Formula & Symmetry & Functional & Static dielectric constant \\
\hline
Cu2La3RaSi3Sb3O22 & P-1 & ML-r2SCAN+U, with HSE06's ε∞ & 12.7 \\
SnAg2BaSeS3 & P2_12_12 & ML-r2SCAN & 12.2 \\
strontium calcium hafnium oxide (Sr7Ca15HfO30) & P-1 & ML-HSEsol & 14.2 \\
Cu4FeSn2S7 & C2 & ML-r2SCAN and PBEsol+U & 14.9 \\
In2Sc2O7 & C2/m & ML-r2SCAN+U, with HSE06's ε∞ & 11.8 \\
Lu2Ce2Se7 & Fd-3m & ML-r2SCAN+rVV10 & 25.4 \\
Li2VHO2 & P21 & ML-r2SCAN0 & 10.1 \\
SrSbVO4 & I4mm & ML-r2SCAN+U and HSE06 & 29.5 \\
magnesium chromium fluoride (MgCrF6) & P312 & ML-r2SCAN+U and HSE06 & 5.99 \\
cesium titanium sulfide (Cs2Ti4S9) & C2/m & ML-r2SCANh & 25.5 \\
lead platinum titanium oxide (Pb7PtTi16O40) & Amm2 & ML-r2SCAN & 34.1 \\
scandium tantalum oxide (ScTaO4) & C2/c & ML-r2SCAN & 27.6 \\
SnO5S & C2/c & ML-r2SCAN+U, with HSE06's ε∞ & 7.9 \\
SiAg4Ir2S7 & R3 & ML-r2SCAN & 12.8 \\
sodium lithium molybdenum oxide (NaLi3MoO5) & P-1 & ML-r2SCAN+U and HSE06 & 11.6 \\
copper vanadium oxide (CuV2O6) & Cmme & ML-r2SCAN+U, with HSE06's ε∞ & 9.6 \\
Sr2DyVO6 & P21/c & ML-r2SCAN and HSE06 & 65.0 \\
Cu2BaSiSe3S & P1 & ML-r2SCAN and r2SCAN+rVV10 & 10.6 \\
Cs6PrTe3MoH5F2 & C222 & ML-r2SCAN+rVV10 and HSE06 & 8.3 \\
Mg7CoSi4O16 & Pna21 & ML-r2SCAN+U and HSE06 & 7.1 \\
La4Ge5Bi6O25 & C2/m & ML-r2SCAN and PBEsol+U & 31.4 \\
K2As2Se3S & P1 & ML-r2SCAN and r2SCAN+rVV10 & 8.2 \\
GeTe2O6 & P2_1/c & ML-r2SCANh & 8.5 \\
SrAgSbPb2O6 & P21 & ML-B3LYP & 19.9 \\